Estimates, from a fitted model

# ML-estimated bulk modulus K [GPa]
TlBr3 = 12.7
Sc0.4Zr0.3F3.6 = 29.7
NiBi2F12 = 25.4
Ge3Ru4Zn = 201
K1.24Na0.76MgC2O6 = 56
Os4YbP12 = 185
W2Lu2O7 = 186
TmB5H11 = 24.6
Ba2CaAs2 = 32.8
Lu2Ca3O6 = 114
WTiO5 = 69
Mg2Fe = 61
SmAgSn (P63mc) = 69
Al0.78Ga0.22PO4 = 35.8
Al2La2BaSi4O15 = 111
Sn2Ca2Sr3N6 = 91
CaN0.7C1.3 = 67
Ag3Sn4Ho2C7N15 = 52
AsCl3O = 9.3
ScCsSe2 = 41.7
YCo4Sb12 = 93
Al2.01SiO3F3H0.43 = 106
IrB4 = 276
Os0.7Pt0.3 (P6_3/mmc) = 363